Surrogate-model predictions for materials that may not exist (not first-principles results).

| Compound | Theory | Remark | Estimated gap with tail states [eV] |
|---|---|---|---|
| a-Al-Mg-Sr-Te-O (cation ratio Al:Mg:Sr:Te = 52:19:14:15) | ML-r²SCAN | a learned potential made the glass | 3.44 |